Machine-learning estimates, not calculations

compound & symmetry & case & functional & result \\
\hline
β-Ga2O3 & C2/m & Si atom occupying a Ga site paired with a Li_i interstitial & ML-predicted HSE06 & binding energy (positive if they attract) (between neutral defects) -0.36 eV \\
SrTiO3 & I4/mcm & N migration by the interstitial mechanism, tetragonal, charge -3 & ML-estimated HSE06 & hopping barrier for long-range diffusion 1.59 eV \\
beta-Si3N4 & P63/m & one Zn atom in place of a host Si atom paired with Ta occupying one Si site at nearest-neighbour distance & ML-estimated HSE06 & energy lowering upon pairing, Ta_Si(-1) + Zn_Si(-2) → Ta_Si–Zn_Si(-3) -0.71 eV \\
4H-SiC & - & 1NN complex of the As_Si substitutional defect with K at an interstitial site & estimated HSE06 & binding energy (positive if they attract) (between neutral defects) 0.27 eV \\